# Values estimated by a neural network

Crystal  Symmetry  Case  Method  Result
ScCa2PSe2  I-4m2, tetragonal  -  ML-r2SCAN+rVV10  r2SCAN-BTE orientationally averaged lattice thermal conductivity at 300 K in the isotopically pure limit 7.4 W/(m K)
La2S2O  Pnma, orthorhombic  at 300 K  ML-r2SCAN+rVV10  phonon thermal conductivity of the isotopically pure crystal 3.13 W/(m K)
Li2BeGeS4  I-42m, tetragonal  at 300 K  ML-r2SCAN+rVV10  phonon thermal conductivity of the isotopically pure crystal 16.4 W/(m K)
Ca3Al2Ti3O12  Ia-3d, cubic  at 300 K  ML-DFT (r2SCAN)  phonon thermal conductivity of the isotopically pure crystal 6.4 W/(m K)